| crystal | space group | case | theory | remark | result |
|---|---|---|---|---|---|
| Ni<sub>3</sub>SnO<sub>5</sub> | P6<sub>3</sub>mc | - | ML-r²SCAN | - | isotopically pure average lattice thermal conductivity at 300 K (r2SCAN, BTE) 13 W/(m·K) |
| cubic PbSe(100)/monoclinic TiS<sub>3</sub>(001) | - | - | ML-r2SCAN+rVV10 with HSE06 band edges | - | valence band offset E<sub>v</sub>(PbSe) − E<sub>v</sub>(TiS<sub>3</sub>) 1.0 eV |
| InAlP (In fraction 0.75)/N heterostructure grown on In<sub>0.3125</sub>Ga<sub>0.6875</sub>Sb(001) | - | - | ML-HSE06 with spin–orbit coupling | this method failed a lab check | conduction band offset E<sub>c</sub>(N) − E<sub>c</sub>(In<sub>0.75</sub>Al<sub>0.25</sub>P) -0.2 eV |
| cubic Co<sub>2</sub>MnSn(110) contact to tetragonal BaTiO<sub>3</sub>(100) | - | - | ML-r2SCAN+rVV10 with HSE06 band edges | this method failed a lab check | electron Schottky barrier 0.3 eV |
| cubic ScPd<sub>3</sub>(100)/cubic Rb<sub>2</sub>PbCl<sub>6</sub>(100) | - | - | ML-r2SCAN+rVV10 | this method failed a lab check | W<sub>sep</sub> 0.9 J m-2 |
| a-W–Ni–Ti–N (32 at.% W, 30 at.% Ni, 13 at.% Ti and 25 at.% N) | - | - | ML-r²SCAN | a learned potential made the glass | energy of formation -0.2 eV/atom |
| MgNi2Pd2Se | F-43m | - | ML-r²SCAN | - | ω<sub>p</sub> 3.1 eV |
| Ni<sub>4</sub>VO<sub>8</sub> | C2/m | - | ML-HSE06 | - | high-frequency relative permittivity 6.8 |
| Mg<sub>9</sub>Sc<sub>2</sub>Ti<sub>5</sub>N<sub>9</sub> | C2/c | - | ML-r²SCAN | - | predicted energy gap 0.0 eV |
| hexagonal NbSi<sub>2</sub>(10-10) contact to orthorhombic Zn<sub>2</sub>SnO<sub>4</sub>(001) [spinel (100)] | - | - | ML-r2SCAN+rVV10 with HSE06 band edges | this method failed a lab check | electron Schottky barrier -0.1 eV |
| crystalline MoScN2 on amorphous ZrO2 | - | - | ML-r²SCAN | a learned potential made the glass; this method failed a lab check | effective work function of the metal on the dielectric 3.7 eV |
| Os | P63/mmc | dilute Rh solute | ML-r²SCAN | - | dissolution energy from the elemental solute 0.3 eV |
| a-Ga–Ge–Se–S (31 at.% Ga, 27 at.% Ge, 17 at.% Se and 25 at.% S) | - | - | ML-r2SCAN+D3 | a learned potential made the glass | ΔE<sub>f</sub> -0.4 eV/atom |
| Sc3HfTiN5 | R3m | - | ML-r²SCAN | - | bulk elastic modulus 240 GPa |
| a-Ca-Al-Si-O-N (cation ratio Ca:Al:Si = 55:38:7, N/(N+O) = 0.34) | - | - | ML-r2SCAN+rVV10 | a learned potential made the glass | energy of formation -2.5 eV/atom |
| Cr(110)–TeO<sub>2</sub>(101) (paratellurite type) interface | - | - | ML-r2SCAN+rVV10 | this method failed a lab check | W<sub>sep</sub> 3.0 J m-2 |